Estimates, from a fitted model

# ML-estimated melting point T_m [K]; ML-estimated energy of formation [eV per atom]
Rb1.8Cs0.2TeBr6: 964 -1.17
NaReS4: 823 -0.59
YbYTe3 (Pnma): 1582 -1.56
Li3As2Ga3S11: 919 -0.80
BeSnAs2 (I-42d): 1219 -0.19
VCl5: 319 -1.08
TeBr4: 451 -0.39
InCl3: 681 -1.40